Mg2NbFe (P4/mmm) was studied in ML-DFT (r2SCAN), where its bulk modulus equals 73 GPa. Within ML-r2SCAN+rVV10, Na2V2(C2O4)3·2H2O (P2_1/c) is found to have a bulk modulus of 41.4 GPa. Within ML-r2SCAN+rVV10, BaBi2 (C2/m) is found to have a bulk modulus of 31.8 GPa. Ca2AuPt2 (P4mm) was studied in ML-DFT (r2SCAN), where its bulk modulus equals 84 GPa. MgSe (P6_3/mmc) was studied in ML-r2SCAN+rVV10, where its bulk modulus equals 66 GPa. EuYRh6B4 (Pmmm) was studied in ML-DFT (r2SCAN), where its bulk modulus equals 212 GPa. Li4OCl2 (I4/mmm) was studied in ML-DFT (r2SCAN), where its bulk modulus equals 41.8 GPa. Within ML-DFT (r2SCAN), La3Co7C2 (R-3m) is found to have a bulk modulus of 123 GPa. Ba2CePoO6 (R-3) was studied in ML-DFT (r2SCAN), where its bulk modulus equals 113 GPa. Within ML-r2SCAN+U, Mo2Ge4Se7(PSe4)4 (P4mm) is found to have a bulk modulus of 16.4 GPa. Within ML-DFT (r2SCAN), MgAu2O4 (Fddd) is found to have a bulk modulus of 91 GPa. Ag3Sn4Ru3S4 (R-3m) was studied in ML-DFT (r2SCAN), where its bulk modulus equals 97 GPa. W5Au (P4/mmm) was studied in ML-DFT (r2SCAN), where its bulk modulus equals 287 GPa. Within ML-r2SCAN+rVV10, CaGaAlSe4 (Ama2) is found to have a bulk modulus of 39.4 GPa. Within ML-DFT (r2SCAN), Nd5AsS5 (C2/m) is found to have a bulk modulus of 71 GPa. Within ML-DFT (r2SCAN), Y2Nb14Al3Si2C9 (I-4m2) is found to have a bulk modulus of 194 GPa.